Estimates for ideal, clean interfaces

cubic Ir(110) with a cubic SrTl(110) overlayer was studied in estimated r²SCAN+rVV10, where its work of separation W_sep equals 3.1 J/m^2.

MAX-phase Ti2AlN(10-10) with an orthorhombic IrGe(101) overlayer was studied in estimated r²SCAN+rVV10, where its work of separation W_sep equals 2.5 J/m^2.

Within estimated r²SCAN+rVV10, a Zr(0001) coating on Mo-terminated Mo2B(001) (remark: this method has passed no lab check, and failed one on pairs that react) is found to have a work of separation W_sep of 4.6 J/m^2.

Within estimated r²SCAN+rVV10, P4/mmm CoPt(001) on C2/m NbTe2(20-1) is found to have a work of separation W_sep of 1.6 J/m^2.

C2/m Ni3Sn4(100) on P-62m TaN(10-11) was studied in estimated r²SCAN+rVV10, where its work of separation W_sep equals 2.7 J/m^2.

kesterite Cu2ZnGeTe4(001) with a cubic SrTiO3(100) overlayer was studied in estimated r²SCAN+rVV10, where its work of separation W_sep equals 1 J/m^2.

Pd(111) on TiAl-ended Ti3AlN(001) (antiperovskite structure) was studied in estimated r²SCAN+rVV10 (remark: this method has passed no lab check, and failed one on pairs that react), where its work of separation W_sep equals 4.6 J/m^2.

Within estimated r²SCAN+rVV10, cubic RbF(100) with a tetragonal BaO2(110) overlayer is found to have a work of separation W_sep of 0.3 J/m^2.

tetragonal La2O2Te(102) with an orthorhombic SrCaSi(001) overlayer was studied in estimated r²SCAN+rVV10, where its work of separation W_sep equals 0.8 J/m^2.

Within estimated r²SCAN+rVV10, P42/mnm MoO2(001) on P4/mbm Nb3Si2(100) is found to have a work of separation W_sep of 3.5 J/m^2.

Within estimated r²SCAN+rVV10, defect chalcopyrite ZnIn2Se4(100) with a rock-salt PaAs(100) overlayer (remark: this method failed a lab check: work of separation) is found to have a work of separation W_sep of 1 J/m^2.

L12 NbIr3(111) with a fcc Pt(100) overlayer was studied in estimated r²SCAN+rVV10, where its work of separation W_sep equals 5 J/m^2.

Within estimated r²SCAN+rVV10, α-Al(110) with a C15 MgCu2(110) overlayer is found to have a work of separation W_sep of 3.1 J/m^2.

Within estimated r²SCAN+rVV10, tetragonal Ti5Si4(001) with a cubic V3Ge(100) overlayer is found to have a work of separation W_sep of 5 J/m^2.

Ni(001) on Mo2C(111) (ζ-Fe2N structure) was studied in estimated r²SCAN+rVV10 (remark: this method has passed no lab check, and failed one on pairs that react), where its work of separation W_sep equals 3.9 J/m^2.

Within estimated r²SCAN+rVV10, orthorhombic SrH2(100) with an orthorhombic La3TaO7(100) overlayer is found to have a work of separation W_sep of 1 J/m^2.

Within estimated r²SCAN+rVV10, monoclinic Te2O5(100) with a pyrite-type PdSb2(111) overlayer (remark: this method failed a lab check: work of separation) is found to have a work of separation W_sep of 1.8 J/m^2.

Within estimated r²SCAN+rVV10, tetragonal La2Pd2O5(110) with a hexagonal Hf(0001) overlayer (remark: this method failed a lab check: work of separation) is found to have a work of separation W_sep of 4 J/m^2.

hexagonal Zr(10-10) with a CsCl-type YbPd(110) overlayer was studied in estimated r²SCAN+rVV10, where its work of separation W_sep equals 2.7 J/m^2.

monoclinic TaS3(10-1) with a hexagonal CuS(0001) overlayer was studied in estimated r²SCAN+rVV10, where its work of separation W_sep equals 0.6 J/m^2.

Within estimated r²SCAN+rVV10, bcc V(110) with a fluorite-type NiSi2(111) overlayer is found to have a work of separation W_sep of 3.9 J/m^2.

tetragonal Cu2CdSiTe4(103) with a hexagonal Zn(0001) overlayer was studied in estimated r²SCAN+rVV10 (remark: this method failed a lab check: work of separation), where its work of separation W_sep equals 0.7 J/m^2.

Within estimated r²SCAN+rVV10, orthorhombic SiS2(110) with a cubic ThN(100) overlayer (remark: this method failed a lab check: work of separation) is found to have a work of separation W_sep of 0.6 J/m^2.

fcc Pt(100) with a cubic Fe3O4(100) overlayer was studied in estimated r²SCAN+rVV10, where its work of separation W_sep equals 3.1 J/m^2.